Calculated results with some random noise added

Within approximate HSE06, Ba substituting for Hf next to Ta on the Hf site in monoclinic HfO2 is found to have a location of ε(-2/-3) above the valence band edge of 5.74 eV.

The nearest-neighbour pair of Be at a site normally held by Ga and a single Ga vacancy in β-Ga2O3 was studied in approximate HSE06 (remark: Be_Ga–v_Ga(0) can rearrange into a lower defect; Be_Ga–v_Ga can rearrange into a lower defect), where its thermodynamic 0/-2 level above the valence band equals 1.24 eV.

Within approximate HSE06, Hf at a site normally held by In adjacent to interstitial F in bixbyite In2O3 [Ia-3] (remark: Hf_In–F_i can rearrange into a lower defect) is found to have a +1/0 ionization level above the VBM of 1.04 eV.

Within approximate HSE06, zinc in place of one gallium atom next to the gallium vacancy in wurtzite GaN [P63mc] (remark: Zn_Ga–v_Ga(0) can rearrange into a lower defect; the host may rearrange around Zn_Ga–v_Ga(0); Zn_Ga–v_Ga can rearrange into a lower defect) is found to have a thermodynamic 0/-1 level above the valence band of 1.71 eV.

A Na_Ca substitution in CaF2 [Fm-3m] was studied in approximate HSE06, where its 0/-1 level relative to the VBM equals 1.16 eV.

Within approximate HSE06, silicon on the aluminum site next to a vacant aluminum site in α-Al2O3 (remark: Si_Al–v_Al(-4) may not be converged; Si_Al–v_Al can rearrange into a lower defect) is found to have a ε(-2/-4) above the valence band maximum of 8.11 eV.

Interstitial vanadium (V, which isn't a vacancy) in diamond cubic Si [Fd-3m] was studied in approximate HSE06, where its (+/0) level relative to the valence band maximum equals 0.98 eV.

Within approximate HSE06, Sr on Hf's site next to a vacancy of O in HfZrO4 [Pc] (an ordered alloy) is found to have a E(0/-1) − E_VBM of 4.07 eV.

Al at a site normally held by Si next to P substituting for Si in Si2N2O [Cmc21] was studied in approximate HSE06, where its thermodynamic 0/-2 level above the valence band equals 5.38 eV.

Calcium replacing a zirconium atom next to silicon on the zirconium site in m-ZrO2 was studied in approximate HSE06 (remark: the host may rearrange around Ca_Zr–Si_Zr(0)), where its E(0/-2) − E_VBM equals 1.71 eV.

The nearest-neighbour pair of Hf substituting for Ge and the O monovacancy in alpha-quartz GeO2 [P3121] was studied in approximate HSE06, where its energy of the +2/0 transition above the valence band top equals 3.02 eV.

The Cl_S-Re_Mo complex in 2H-MoS2 [P63/mmc] was studied in approximate HSE06 (remark: at or just beyond a band edge in HSE06), where its 0/-1 thermodynamic level (from VBM) equals 1.49 eV.

Within approximate HSE06, a Zn atom occupying an In site beside C substituting for P in zinc-blende InP (remark: C_P–Zn_In(+2) can rearrange into a lower defect; the host may rearrange around C_P–Zn_In(+2)) is found to have a ε(+2/-1) referenced to the valence band edge of 0.23 eV.

Ca in place of one Al atom next to Ga substituting for Al in wurtzite AlN was studied in approximate HSE06, where its transition level above valence band (0/-1) equals 1.49 eV.

Si on La's site next to Y on La's site in hexagonal La2O3 [P-3m1] was studied in approximate HSE06 (remark: Si_La–Y_La(-1) has rearranged away from the named sites; the host may rearrange around Si_La–Y_La(-1)), where its ε(+1/-1) referenced to the valence band edge equals 4.83 eV.

Within approximate HSE06, As replacing a B atom beside As in place of one B atom in cubic BAs [F-43m] is found to have a ε(+3/+2) above the valence band maximum of 0.66 eV.

A complex of a Ti_Si substitution and an extra, interstitial N atom in 4H-SiC was studied in approximate HSE06 (remark: Ti_Si–N_i can rearrange into a lower defect), where its +1/0 charge-state transition energy above the VBM equals 0.94 eV.

Within approximate HSE06, the first-neighbour pair formed by the Ca-on-Y substitution and substitutional Hf on the Y site in cubic Y2O3 is found to have a thermodynamic charge transition level (+1/0) from the valence band of 0.45 eV.

The nearest-neighbour pair of the Ge-on-Si substitution and C at a site normally held by O in α-quartz SiO2 [P3221] was studied in approximate HSE06 (remark: C_O–Ge_Si(+2) has rearranged away from the named sites; C_O–Ge_Si can rearrange into a lower defect), where its transition level above valence band (+2/0) equals 2.91 eV.